Estimates, from a fitted model

ML-estimated highest phonon frequency ω_max [wavenumbers]
lanthanum rhenium selenide La2Re2Se7 (Fd-3m): 262
magnesium manganese iodide MgMnI6: 233
Ga6Te2W3O24: 916
bismuth gallium oxide Bi1.8Ga0.2O3: 672
barium molybdenum calcium oxide BaMo2CaO8: 908
C5H6O11Y2: 2914
Ba2Na0.96Ag0.04IO6 (Fm-3m): 726
Mn3Si2Se6: 524
sodium gallium antimonide Na3GaSb2: 235
CaSr3Sb2O: 304
lutetium manganese oxide Lu2MnO4 (Fd-3m): 633
K2Ba3Fe2F12: 476
FeSn3C8Se7Si5: 1201
MgSi3O6: 1116
tantalum silver oxide TaAg3O8: 785
Ca2ZnMoO6: 801
Rb2O5: 1205
Mg5VNiO8: 703
strontium ruthenium sulfide SrRuS3: 381
potassium mercury antimonide K4HgSb2: 224
Zn9P5I6: 362
copper silver sulfide Cu0.02Ag1.98S: 282
K3HCr2O8 (P-3m1): 1424
lead zinc selenide Pb0.95Zn0.05Se: 48.2
gadolinium magnesium oxide GdMgO3: 618
ZrNF (R-3m): 665
gallium titanium tantalum oxide GaTiTaO6: 875
lead tin selenide Pb0.59Sn0.41Se: 52.1
Nd2O2C0.94Se0.06N2 (P-3m1): 1988
chromium zinc silver oxide Cr3Zn3Ag2O13: 902
magnesium cobalt copper oxide Mg0.1Co0.9CuO2: 669
SGa2Ge4: 339